A fitted model's guesses for real and hypothetical materials.

When Ba<sub>2</sub>Zn<sub>6</sub>Ta<sub>3</sub> [P-62m, hexagonal] is calculated with ML-r2SCAN meta-GGA, the width of hyperbolic range is 0.00 eV.

When SrAl6Ga3Fe [R-3m] is calculated with ML-r2SCAN meta-GGA, the width of hyperbolic range is 0.00 eV.

We ran ML-r2SCAN meta-GGA on BaIr<sub>2</sub> [Imma, orthorhombic] and found that its width of hyperbolic range is 0.05 eV.

When La2TaNi2Ag2Au [Pmm2] is calculated with ML-r2SCAN meta-GGA, the width of hyperbolic range is 0.00 eV.

We ran ML-r2SCAN meta-GGA on Si<sub>4</sub>Cu<sub>3</sub>Ga [P4/mmm, tetragonal] and found that its width of hyperbolic range is 0.00 eV.

When LiHf2Ta9Al4Ru4 [P2/m] is calculated with ML-r2SCAN meta-GGA, the width of hyperbolic range is 0.00 eV.

We ran ML-r2SCAN meta-GGA on Ca<sub>4</sub>In<sub>3</sub>Sn<sub>3</sub>Rh [Cmcm, orthorhombic] and found that its width of hyperbolic range is 0.00 eV.

When Ga<sub>2</sub>CrSe<sub>4</sub> [P-3m1, trigonal] is calculated with ML-r²SCAN+rVV10, the width of hyperbolic range is 0.03 eV.